Formula, Symmetry, Case, Functional, Remark, Result
amorphous Ga21Sb35S38Te6, -, -, ML-r2SCAN+rVV10, a learned potential made the glass, density (d) 4.68 g cm⁻³
In0.1875Ga0.8125As0.6875Sb0.3125–In0.625Ga0.375As0.125P0.875 heterointerface on a (001) InP substrate, -, -, ML-HSE06+SOC, this method failed a lab check, band offset CBM(In0.625Ga0.375As0.125P0.875) − CBM(In0.1875Ga0.8125As0.6875Sb0.3125) 0.13 eV
amorphous Fe80B7Zr13, -, -, ML-r²SCAN, a learned potential made the glass, E_form 0.06 eV atom⁻¹
orthorhombic Na2LiMnAs2, "Ibam, orthorhombic", -, ML-r²SCAN, -, estimated band-gap energy 0.00 eV
MgAu deposited on a-HfO2, -, -, ML-r²SCAN, a learned potential made the glass; this method failed a lab check, effective metal work function 3.53 eV
amorphous B53Ta32La15 oxide, -, -, ML-r2SCAN+rVV10, a learned potential made the glass, E_form -2.90 eV atom⁻¹
tetragonal Sr2Pt7AlAs3, "I-4m2, tetragonal", "pair of Pt_Al and Al_Pt antisite defects, charge: 0", ML-r²SCAN, -, site-exchange energy for two neighboring atoms 1.63 eV
LiMgCl3, C2/m, -, ML-r²SCAN, -, E_form -2.12 eV atom⁻¹
Re3Al deposited on a-HfO2, -, -, ML-r²SCAN, a learned potential made the glass; this method failed a lab check, effective metal work function 3.81 eV
(112) orthorhombic AgTe2Se3 surface, "Immm, orthorhombic", -, ML-RPBE, -, E_ads(O) from RPBE 1.58 eV
NiSi2(111) covered by Mo(110), -, -, ML-r2SCAN+rVV10, this method failed a lab check, W_sep 3.90 J/m2
tetragonal CCu, "P4/mmm, tetragonal", -, ML-r²SCAN, -, shear elastic modulus 76 GPa
amorphous N65H35 (density 1.988 g/cm³), -, -, ML-r2SCAN+rVV10, a learned potential made the glass, E-modulus 87 GPa
amorphous 65.5HfO2–14.9La2O3–19.5SiO2 (mol%), -, -, ML-r2SCAN+rVV10, a learned potential made the glass, E_form -3.64 eV atom⁻¹
amorphous Al54Ba46 oxynitride with 44% N, -, -, ML-r2SCAN with HSE06's shift, a learned potential made the glass; this method failed a lab check, estimated optical band gap E_g from the Tauc plot 3.02 eV
rhombohedral SrMo6S8, "R-3, rhombohedral", -, ML-r²SCAN, -, plasma energy 1.37 eV
NiP on Ge(111), -, -, ML-r2SCAN with HSE06 band edges, this method failed a lab check, n-type SBH 0.61 eV
cubic Rh2Sc11, "I-43m, cubic", "pair of Rh_Sc and Sc_Rh antisite defects, charge: 0", ML-r²SCAN, -, site-exchange energy for two neighboring atoms 2.08 eV
(11-20) trigonal ordered Mg0.5Zn0.5Se0.5Te0.5 surface, "P3m1, trigonal", -, ML-r²SCAN, -, VBM depth below vacuum 5.78 eV
a-Al2Si2S7 on top of GaN, -, -, ML-r2SCAN with hybrid band edges, a learned potential made the glass; this method failed a lab check, conduction-edge offset (Al2Si2S7 relative to GaN) 2.32 eV
(010) monoclinic La3Dy2H2N3 surface, "Pm, monoclinic", -, ML-r²SCAN, -, OH adsorption energy (r2SCAN) -2.58 eV
FeB4 contact on H-terminated diamond(110), -, -, ML-r2SCAN with HSE06 band edges, this method failed a lab check, n-type SBH 4.91 eV
(010) orthorhombic Ag4InGa2 surface, "Cmmm, orthorhombic", -, an ML model of the study of adsorption in HSE06 (starting from r2SCAN's structures), -, HSE06 ΔE_ads(O) 1.24 eV
tetragonal MgCd2TeS2, "I-4m2, tetragonal", -, ML-HSE06, -, estimated band-gap energy 1.87 eV
Fe3PtP4, Pm, (001) surface, ML-r²SCAN, -, workfunction 5.07 eV
"Sc5Si3 on Si(001), with segregated F", -, -, ML-r2SCAN with HSE06 band edges, this method failed a lab check, n-type SBH 0.16 eV
amorphous Al56Ta31Bi13 oxide, -, -, ML-r2SCAN+rVV10, a learned potential made the glass, E_form -2.94 eV atom⁻¹
trigonal Pb(HF2)F3, "P-3c1, trigonal", -, ML-r2SCAN+rVV10, -, hole effective mass m_h* 4.2 m_0
C12H12ClNO3, P-1, -, ML-r2SCAN+rVV10, -, E_form -0.24 eV atom⁻¹
Ta49Ni11Si12, P422, -, ML-r²SCAN, -, K_0 227 GPa
RbLi4Cl5, I4/m, -, ML-r2SCAN+rVV10, -, estimated band-gap energy 6.38 eV
tetragonal BaTiP2, "P4/nmm, tetragonal", -, ML-HSE06, -, estimated band-gap energy 0.00 eV